Estimates, from a fitted model

For each compound: ML-estimated enthalpy of formation ΔH_f [eV/atom]; ML-estimated Young's modulus [GPa]; ML-estimated mean atomic volume [Å³ per atom]; ML-estimated melting temperature T_m [K]
BaH4SO6 is -1.75 32.9 11.44 710
Co0.98Pt0.02S0.89 is -0.51 151 14.34 1500
In2S is -0.41 44.6 24.6 770
GeI3Cl7 is -0.54 12.2 32.3 330
Sm3SiTe6Br is -1.30 53 30.4 1400
SrMg(SiO3)2 is -3.33 160 11.64 1700
TbAg3Sb2 is -0.42 64 22.2 1300
Br3LiPd3Sb2 is -0.71 45.5 22.6 860
SbPd2 is -0.50 68 16.92 1200
orthorhombic Fe11B8 [Pbam] is -0.30 324 8.81 1800
KAlH2CO5 is -2.06 71 10.66 900
Ba4O9P2 is -3.24 82 16.16 1900
Mg2Sb is -0.38 48.8 25.0 1200
Ca7H6Ru2O14 is -2.26 109 11.18 1400
CoC4Cl6 is -0.30 13.5 22.6 420
MoSeO4 is -1.44 57 14.32 810
PrOF is -4.16 153 15.18 2300
Zr7Ag10 is -0.12 121 19.10 1400
Ta2CoSi2 is -0.62 350 14.01 2400
Sm3BiO6 is -3.09 134 15.71 2000
AuPd3O2 is -0.30 83 13.49 1300
monoclinic BaGa6 [P2_1/m] is -0.31 80 22.1 840
GdGa3 is -0.58 99 19.51 1400
Rb3SbTe3 is -0.89 16.1 43.8 870